Surrogate-model predictions

crystal  method  interface separation energy [J m⁻²]
Hf3Ge2(110) with a monoclinic MoO2(10-1) overlayer  ML-r2SCAN+rVV10  3.9